Estimates from a network trained on simulations for real and hypothetical materials.

## interface of In₀.₄₃₇₅Ga₀.₅₆₂₅As₀.₂₅P₀.₇₅ with In₀.₃₁₂₅Al₀.₁₈₇₅Ga₀.₅As on InP(001)
ML-HSE06 with spin–orbit coupling results
remark: this method failed a lab check
electron barrier from the first layer into the second: -0.13 eV

## In0.625Ga0.375As0.8125P0.1875/In0.0625Al0.9375As0.875Sb0.125 on InP(001)
ML-HSE06 with spin–orbit coupling results
remark: this method failed a lab check
electron barrier from the first layer into the second: 0.70 eV